Estimates, from a fitted model

# ML-estimated thermal conductivity κ [W/(cm K)]; ML-estimated Debye temperature [K]; ML-estimated volume per atom [Å³ per atom]; ML-estimated polycrystalline bulk modulus [GPa]
CePbS3 = 0.008 226 24.9 57
Cu2S5SeSnZn3 = 0.019 296 20.3 68
Fe3RbS5 = 0.035 229 22.4 24.9
Cu3NbS3.51Se0.49 = 0.028 288 20.4 44.8
CdO3Zr = 0.052 432 12.91 159
CuWO3 = 0.029 344 11.73 115
AlCo4NaTe8 = 0.012 213 23.8 55
F8Fe2LiNa = 0.030 420 11.86 55
ScNi0.3Hf0.7Sb (space group No. 216) = 0.074 303 21.0 96
Ga2Se6HgRu = 0.010 206 24.1 41.2
Ag4Te4Ti = 0.0049 156 27.6 33.6
scandium pyrogermanate = 0.072 564 12.13 159
Br8Cl4F4Nb = 0.009 135 27.3 10.0
AlN2Rb2 = 0.022 241 20.3 38.9
CsNdZnSe3 = 0.008 176 31.0 25.3
CsI5Ni2 = 0.0077 111 35.2 14.1
Cr23Si6 = 0.18 658 11.72 162
Al3Nb2Zr3 = 0.14 361 19.06 124
Cu3TaS3.58Te0.42 = 0.026 254 20.8 44.7
CaH4N2 = 0.064 448 10.37 30.5
CrSCl = 0.065 296 20.0 20.0
Na0.015Rb0.735Ag0.2AlTe2 = 0.0061 151 34.3 18.5
C2O7Sc2 = 0.068 592 10.98 116
Ga2Gd2O12Si3 = 0.031 509 11.39 148